Surrogate-model predictions

Task: estimate the ML-predicted r2SCAN+rVV10 result for KCl(100) [Fm-3m] with a NaHoS2(10-14) [R-3m] overlayer.
Answer: W_sep 0.35 J m⁻²